Machine-learning estimates, not calculations

At the ML-predicted r2SCAN+rVV10 level, a L12 NbIr$_{3}$(100)/tetragonal Sr$_{2}$ZnN$_{2}$(001) junction (remark: this method failed a lab check: work of separation) shows a work of separation of 3.23 J/m².
At the ML-predicted r2SCAN+rVV10 level, a cubic BaNbO$_{3}$(100)/cubic TiPtGe(110) junction (remark: this method failed a lab check: work of separation) shows a work of separation of 2.11 J/m².
According to ML-predicted r2SCAN+rVV10, a L12 VIr$_{3}$(100)/cubic Si(110) junction (remark: this method failed a lab check: work of separation) has a work of separation of 4.89 J/m².
At the ML-predicted r2SCAN+rVV10 level, a hexagonal La(0001)/orthorhombic RuAs$_{2}$(101) junction (remark: this method failed a lab check: work of separation) shows a work of separation of 3.11 J/m².
According to ML-predicted r2SCAN+rVV10, P42/n Hf3Ge(100) on I4/mmm TiGa3(001) has a work of separation of 3.27 J/m².
At the ML-predicted r2SCAN+rVV10 level, a hexagonal BaAgP(10$\bar{1}$2)/tetragonal InPS$_{4}$(100) junction shows a work of separation of 0.9 J/m².
At the ML-predicted r2SCAN+rVV10 level, a cubic HfO$_{2}$(111)/4H SiC(0001)B junction shows a work of separation of 2.23 J/m².
According to ML-predicted r2SCAN+rVV10, an orthorhombic Cu$_{2}$GeTe$_{3}$(121)/monoclinic TaSb$_{2}$(10$\bar{1}$) junction has a work of separation of 0.75 J/m².
According to ML-predicted r2SCAN+rVV10, a tetragonal WB(001)/trigonal HfS$_{2}$(0001) junction (remark: this method failed a lab check: work of separation) has a work of separation of 0.64 J/m².
At the ML-predicted r2SCAN+rVV10 level, a hexagonal YB$_{2}$(11$\bar{2}$0)/hexagonal Sr(0001) junction shows a work of separation of 1.53 J/m².
At the ML-predicted r2SCAN+rVV10 level, P6/mmm YCu5(10-10) on Pmn21 Cu2HgSiSe4(010) (remark: this method failed a lab check: work of separation) shows a work of separation of 1.78 J/m².
According to ML-predicted r2SCAN+rVV10, a rhombohedral CaCO$_{3}$(10$\bar{1}$1)/ferroelectric orthorhombic ZrO$_{2}$(210) junction has a work of separation of 1.57 J/m².